Rough figures, taken from calculations and perturbed at random

{"compound": "β-trisilicon tetranitride", "space_group": "P63/m", "system": "vacancy-mediated oxygen diffusion on the nitrogen sublattice, charge state +2", "method": "approximate DFT-r2SCAN", "remark": "At the highest saddle the closed shell isn't the lowest electronic state", "migration barrier height along [0 0 1] [eV]": 5.41}
{"compound": "monoclinic hafnium(IV) oxide", "system": "carbon substitutional on oxygen complexed with a strontium substitutional on hafnium (CO–SrHf)", "method": "approximate DFT-HSE06", "E_bind (> 0 is attractive) for C_O^2- + Sr_Hf^2- -> (C_O–Sr_Hf)^4- [eV]": -1.68}
{"compound": "gallium mononitride (GaN)", "system": "arsenic substitutional on nitrogen complexed with an iron substitutional on gallium (AsN–FeGa)", "method": "approximate DFT-HSE06", "E_bind (> 0 is attractive) for neutral defects [eV]": 0.24}
{"compound": "4H-carborundum", "space_group": "P63mc", "system": "diffusion of interstitial germanium, charge state 0", "method": "approximate DFT-HSE06", "barrier to migration along the (0 0 1) plane [eV]": 1.86}